## Pt(111) [Fm3̄m] contact on TeO₃(101̄1) [R3̄c]
ML-r²SCAN+rVV10 with HSE06 band edges results
remark: this method failed a lab check
electron barrier: 0.18 eV

## SiGe (Ge content 9.375%)/Si heterostructure on Ge(001)
ML-HSE06+SOC results
remark: this method failed a lab check
hole barrier from the first layer into the second: 0.04 eV

## C15H12O2 (space group P21)
ML-r²SCAN results
static dielectric constant: 3.92

## Sr₂ZnPt₂O₇ (space group No. 113), neutral Pt vacancy (V_Pt), Pt-rich chemical potentials
ML-r²SCAN results
formation energy: 3.99 eV

## KPtGa₂ (space group No. 164)
ML-r²SCAN+rVV10 results
bulk modulus: 35.0 GPa

## Mg9FeCo2O12 (space group P21)
ML-r²SCAN+U, with HSE06's ε∞ results
static dielectric constant: 11.2

## Hf₅TaRu₄ (space group No. 123)
ML-r²SCAN, quasi-harmonic to first order results
mean linear thermal expansion at 300 K by r2SCAN: 6.4 10⁻⁶/K

## Li2Ba2O3 (space group I4/mmm), (102) surface
ML-r²SCAN results
ionization energy: 3.04 eV

## LaPt₅ on top of Ge(110)
ML-r²SCAN results
interface energy: 0.05 J/m²

## Ti₃AlC₂ on top of 6H-SiC(0001̄)
ML-r²SCAN with HSE06 band edges results
remark: this method failed a lab check
electron barrier: 0.31 eV

## PbAs₂P₄ in bilayer form
ML-r²SCAN+rVV10 results
remark: this method failed a lab check
work of separation: 0.349 J/m²

## amorphous Hf44Si29Y27 oxide
ML-r²SCAN results
remark: a learned potential made the glass
static dielectric constant: 13.8